Machine-learning estimates for materials that may not exist

| Formula | Space group | Method | Sunlight absorbed by an opaque piece [%] |
|---|---|---|---|
| Ba3Pd7W2 | R-3m, no. 166 | ML-r2SCAN | 47.9 |
| Au3Rh3CuZn2 | Ima2, no. 46 | ML-r2SCAN | 36.3 |
| La3NiGe5 | P-62m, no. 189 | ML-r2SCAN | 44.9 |
| Ca5Zr5In2Sb3 | P6mm, no. 183 | ML-r2SCAN+rVV10 | 51.6 |
| Ba2GeSbP | P21/m, no. 11 | ML-r2SCAN+rVV10 | 64.9 |
| Ca2NiCdN | P2/c, no. 13 | ML-r2SCAN | 44.7 |
| Ta3Ru4In | Cmcm | ML-r2SCAN | 45.5 |
| Pd2Ni4Ga | C2/m, no. 12 | ML-r2SCAN | 30.6 |